# Surrogate-model predictions for real and hypothetical materials

Crystal  Space group  Method  Result
CaAgCl₃  C2/m, monoclinic  ML-r2SCAN+rVV10  hole effective mass 4.5 m_e
CsKSiH6  P312  ML-r2SCAN  hole effective mass 1.50 m_e
Ca₃Mg₃S₄Br₄  P2₁2₁2₁, orthorhombic  ML-r2SCAN+rVV10  hole effective mass 3.4 m_e
BaSr₂WSe₆  P2₁/c, monoclinic  ML-r2SCAN  hole effective mass 1.41 m_e
HgZn2Se3  Cc  ML-HSE06 with spin-orbit coupling where it matters, averaged at 300 K, over all directions  avg. mh* at the HSE06 level 0.62 m_e
Li₁₆V₃Se₈S₁₂  R3̄m, rhombohedral  ML-r2SCAN+rVV10  hole effective mass 2.41 m_e
CaMnZnP₂  P2₁/c, monoclinic  ML-r2SCAN  hole effective mass 0.84 m_e
Hg₂Ge₂As₃P₃  P3̄1m, trigonal  ML-r2SCAN+rVV10  hole effective mass 0.313 m_e
MgCoSnF₆  P312, trigonal  ML-r2SCAN+U  hole effective mass 1.95 m_e
C6H3AuAl8O9  P-1  ML-r2SCAN+rVV10  hole effective mass 2.11 m_e
AgNb3O8  P21/c  ML-r2SCAN  hole effective mass 7.7 m_e
Ba₃NaY₂Ag₁₃S₁₃  C2, monoclinic  ML-r2SCAN  hole effective mass 1.02 m_e
RbAgPuCl₆  P3̄1c, trigonal  ML-r2SCAN+U+rVV10  hole effective mass 13.8 m_e
CoMnSb₂O₆  Cmc2₁, orthorhombic  ML-r2SCAN+U  hole effective mass 5.9 m_e
C₁₂H₁₂BFN₂O₃  P1̄, triclinic  ML-r2SCAN+rVV10  hole effective mass 7.8 m_e
Rb₅Au₃O₂  Pbam, orthorhombic  ML-r2SCAN+rVV10  hole effective mass 5.3 m_e
LiGaTiO₄  P2/c, monoclinic  ML-r2SCAN+rVV10, without spin-orbit coupling, averaged at 300 K, over all directions  avg. mh* 2.69 m_e
Li6Zn4Cu2O9  Fdd2  ML-r2SCAN  hole effective mass 3.8 m_e
Rb₃KAg₂H₆  P3̄m1, trigonal  ML-r2SCAN  hole effective mass 1.67 m_e
K₃AlH₄  Pmn2₁, orthorhombic  ML-r2SCAN  hole effective mass 1.90 m_e
Cr₃Mo₂O₁₂  Pbcn, orthorhombic  ML-r2SCAN  hole effective mass 11.9 m_e
KLaCdBr6  P-31c  ML-r2SCAN+rVV10  hole effective mass 8.6 m_e
Hf₁₀SnO₂₁  P1̄, triclinic  ML-r2SCAN  hole effective mass 3.9 m_e
C₁₂H₄Cl₄O₄  P2₁/c, monoclinic  ML-r2SCAN+rVV10  hole effective mass 4.6 m_e